Values estimated by a neural network for real and hypothetical materials

## SrEuF5 in Immm, orthorhombic
ML-r2SCAN+U shifted to the HSE06 gap results
predicted E_onset − Eg: 0.332 eV

## SrThN2 in R-3m, rhombohedral
ML-r2SCAN shifted to the HSE06 gap results
predicted E_onset − Eg: 0.145 eV

## C12H34Cl6O14Ac2 in P-1, triclinic
ML-r2SCAN+rVV10 shifted to the HSE06 gap results
predicted E_onset − Eg: 0.247 eV

## GeO in Cmcm, orthorhombic
ML-r2SCAN+rVV10 shifted to the HSE06 gap results
predicted E_onset − Eg: 0.483 eV